Machine-learning estimates, not calculations

Formula	Method	Remark	Work of separation [J m⁻²]
W5Si3-type V<sub>5</sub>Si<sub>3</sub>(100)/B1 CdO(100) junction	ML-estimated r2SCAN+rVV10	this method failed a lab check: work of separation	3.7
Pm-3m TmTl(111) on Im-3m W(111)	ML-estimated r2SCAN+rVV10	-	3.1
body-centered cubic W(110)/hexagonal TaS<sub>2</sub>(0001) junction	ML-estimated r2SCAN+rVV10	-	2.2
rhombohedral Pd<sub>20</sub>Te<sub>7</sub>(01-12)/orthorhombic Pt<sub>3</sub>Ge<sub>2</sub>(001) junction	ML-estimated r2SCAN+rVV10	-	2.2
rhombohedral Ni<sub>3</sub>C(10-14)/cubic V<sub>3</sub>Si(100) junction	ML-estimated r2SCAN+rVV10	-	4.6
proustite Ag<sub>3</sub>AsS<sub>3</sub>(11-20)/tetragonal GeO<sub>2</sub>(110) junction	ML-estimated r2SCAN+rVV10	-	0.7
cubic TiN(100)/hexagonal MoC(11-20) junction	ML-estimated r2SCAN+rVV10	-	2.3
cubic CrN(100)/tetragonal InPS<sub>4</sub>(100) junction	ML-estimated r2SCAN+rVV10	-	0.5
cubic Ba<sub>2</sub>MgWO<sub>6</sub>(100)/cubic CaS(100) junction	ML-estimated r2SCAN+rVV10	-	1.5
TiN(001)/B-terminated YB<sub>2</sub>(0001) interface	ML-estimated r2SCAN+rVV10	this method has passed no lab check, and failed one on pairs that react	3.3
chalcopyrite MgGeAs<sub>2</sub>(110)/tetragonal Ba<sub>2</sub>ZnN<sub>2</sub>(001) junction	ML-estimated r2SCAN+rVV10	-	0.7
trigonal Ta<sub>2</sub>C(10-10)/cubic LaPd<sub>3</sub>(110) junction	ML-estimated r2SCAN+rVV10	-	4.3
F-43m CuI(110) on Cmcm InVO4(010)	ML-estimated r2SCAN+rVV10	-	0.9
cubic ZrIr<sub>3</sub>(100)/rhombohedral BiI<sub>3</sub>(01-12) junction	ML-estimated r2SCAN+rVV10	this method failed a lab check: work of separation	2
B1 MgO(100)/tetragonal SrS<sub>2</sub>(001) junction	ML-estimated r2SCAN+rVV10	-	0.3
orthorhombic Hf<sub>3</sub>AlN(010)/orthorhombic WP<sub>2</sub>(010) junction	ML-estimated r2SCAN+rVV10	-	3.5
orthorhombic Ir<sub>3</sub>Si<sub>4</sub>(100)/trigonal ThCu<sub>2</sub>P<sub>2</sub>(10-11) junction	ML-estimated r2SCAN+rVV10	this method failed a lab check: work of separation	2
Be(0001) on B-ended ScB2(0001) (aluminium diboride structure)	ML-estimated r2SCAN+rVV10	this method has passed no lab check, and failed one on pairs that react	4.4
hexagonal Hf<sub>5</sub>Ge<sub>3</sub>(0001)/orthorhombic Ag<sub>3</sub>AsS<sub>4</sub>(010) junction	ML-estimated r2SCAN+rVV10	this method failed a lab check: work of separation	3.7
R-3m NaRhO2(0001) on F-43m ZnS(110)	ML-estimated r2SCAN+rVV10	-	0.6
rhombohedral RbHoO<sub>2</sub>(10-11)/cubic ZnSe(110) junction	ML-estimated r2SCAN+rVV10	-	0.8
pyrochlore Gd<sub>2</sub>Ti<sub>2</sub>O<sub>7</sub>(100)/tetragonal Sr<sub>4</sub>As<sub>2</sub>O(001) junction	ML-estimated r2SCAN+rVV10	-	1.2
cubic TaN(100)/rutile-type IrO<sub>2</sub>(101) junction	ML-estimated r2SCAN+rVV10	-	4.2
β-DyH<sub>2</sub>(111)/bct In(101) junction	ML-estimated r2SCAN+rVV10	-	1.4
hexagonal Ti<sub>3</sub>Se<sub>4</sub>(11-20)/trigonal Ni<sub>2</sub>In<sub>3</sub>(10-10) junction	ML-estimated r2SCAN+rVV10	-	1
Li(110)/Si-terminated W<sub>5</sub>Si<sub>3</sub>(110) interface	ML-estimated r2SCAN+rVV10	this method has passed no lab check, and failed one on pairs that react	2.1
antifluorite K<sub>2</sub>Te(110)/tetragonal AlInAs<sub>2</sub>(100) [zincblende (110)] junction	ML-estimated r2SCAN+rVV10	-	0.6
hexagonal VP(10-10)/CsCl-type VTc(111) junction	ML-estimated r2SCAN+rVV10	-	4.2
α-Ti<sub>3</sub>SiC<sub>2</sub>(0001)/trigonal SrMg<sub>2</sub>Bi<sub>2</sub>(0001) junction	ML-estimated r2SCAN+rVV10	this method failed a lab check: work of separation	2.2
P63/mcm Ta5N6(0001) on Pm-3m TmTl(110)	ML-estimated r2SCAN+rVV10	-	2.5
Tl(0001)/LaPO<sub>4</sub>(001) interface	ML-estimated r2SCAN+rVV10	this method failed a lab check: a work of adhesion's change between two substrates	0.4
trigonal SrZn<sub>2</sub>As<sub>2</sub>(0001)/rhombohedral MoS<sub>2</sub>(0001) junction	ML-estimated r2SCAN+rVV10	-	0.4